These calculated values have been blurred a little, so none is exact

| Crystal | Space group | Case | Method | Remark | Result |
|---|---|---|---|---|---|
| bulk 2H-MoS2 | - | O on S's site next to a vacancy of Mo | approximate HSE06 | - | complex binding energy for total charge -2 0.51 eV |
| HfZrO4 | Pc | substitutional Si on the Hf site directly beside a single C atom replacing O, an ordered alloy | approximate HSE06 | - | binding energy in the neutral charge state 2.44 eV |
| θ-Al2O3 | - | Sc on the Al site paired with a Al vacancy [-3] | approximate r2SCAN | - | migration energy (along [0 1 0]) 3.04 eV |
| CdTe | - | +2 state of Zn(i), zinc-blende | approximate HSE06 | - | activation energy for migration (in all three dimensions) 0.94 eV |
| diamond-cubic Ge | Fd-3m | nearest-neighbor pair of N at a Ge site and a C_Ge substitution | approximate HSE06 | - | binding energy with pair and constituents neutral 0.15 eV |
| α-quartz SiO2 | P3221 | Si vacancy | approximate HSE06 | v_Si(-3) may not be converged; v_Si(-4) may not be converged | thermodynamic charge transition level (-3/-4) from the valence band 5.35 eV |
| 2H-WS2 | - | C substituting for S as a nearest neighbour of the Re-on-W substitution | approximate HSE06 | the donor level of Re_W is probably too deep | E_B (neutral) 1.59 eV |
| monoclinic HfO2 | - | Nb on Hf's site | approximate HSE06 | - | CBM-referenced depth of ε(0/-1) 1.29 eV |
| hafnon, HfSiO4 | - | nearest-neighbour pair of N substituting for O and a vacant O site | approximate HSE06 | the host may rearrange around N_O–v_O(+7); N_O–v_O(+7) may not be converged; the host may rearrange around N_O–v_O(+6); N_O–v_O(+6) may not be converged | ε(+7/+6) referenced to the valence band edge 0.47 eV |
| 4H-silicon carbide | - | substitutional P on the Si site adjacent to substitutional vanadium on the Si site | approximate HSE | - | association energy (positive if bound) for P_Si^+1 + vanadium_Si^0 ⇌ (P_Si–vanadium_Si)^+1 0.21 eV |
| bixbyite Y2O3 | - | Si on the Y sublattice paired with Hf occupying one Y site at nearest-neighbour distance | approximate HSE06 | - | charge-conserving binding energy for Hf_Y(+1) + Si_Y(-1) → Hf_Y–Si_Y(0) 0.7 eV |
| GaN | - | Be_Ga-V_Ga pair in charge state -4, wurtzite | approximate r2SCAN | The guest and the vacancy have formal charges of one sign, so they may repel, and be kept together only by the definition | energy barrier for diffusion (excluding formation) (within the (0 0 1) plane) 1.99 eV |
| wurtzite ZnO | - | Ag_Zn-Na_Zn complex | approximate HSE06 | - | transition level above valence band (0/-1) 0.58 eV |
| w-AlN | - | Li_Al-H_i complex | approximate HSE06 | - | ε(+1/0) referenced to the valence band edge 0.14 eV |
| diamond cubic Si | Fd-3m | nearest-neighbour configuration of C at an interstitial site and Au at a site normally held by Si | approximate HSE06 | Au_Si–C_i can rearrange into a lower defect | binding energy for Au_Si(-1) + C_i(-1) → Au_Si–C_i(-2) 1.5 eV |
| zinc-blende InP | F-43m | O_P substitution paired with a V_P vacancy | approximate HSE06 | the host may rearrange around O_P–v_P(+2); the host may rearrange around O_P–v_P(0) | ε(+2/0) referenced to the valence band edge 0.32 eV |
| m-ZrO2 | - | Ti on Zr's site next to interstitial O | approximate HSE06 | - | transition level below conduction band (+1/0) 3.76 eV |
| ZB GaAs | - | Ga_As-N_As complex | approximate HSE06 | - | position of the 0/-1 level above the VBM 0.49 eV |
| rock-salt MgO | - | N on the O site beside a F_O substitution | approximate HSE06 | - | binding energy for F_O(+1) + N_O(0) → F_O–N_O(+1) 0.22 eV |
| Ga2O3 | - | Mn_int(+2), β-phase, unpaired electrons: 5 | approximate HSE06 | - | migration barrier (along [0 1 0]) 0.96 eV |
| Ta | Im-3m | substitutional Ag on the Ta sublattice diffusing with a Ta vacancy, bcc | approximate r2SCAN | - | migration barrier (in all three dimensions) 0.82 eV |
| Si2N2O | - | interstitial Ge atom [0], orthorhombic | approximate HSE06 | - | activation energy for migration (along [0 0 1]) 0.59 eV |
| rhombohedral YOF | - | Zr on the Y site paired with a Y vacancy in charge state -2 | approximate r2SCAN | In r2SCAN the search met a form with two or more host atoms on other elements' sites, 3.0 eV under the path's top | migration energy (within the (0 0 1) plane) 3.8 eV |
| Cu2O | Pn-3m | In on interstitial sites in the +1 charge state, cuprite | approximate HSE06 | - | rate-limiting migration barrier (in all three dimensions) 0.11 eV |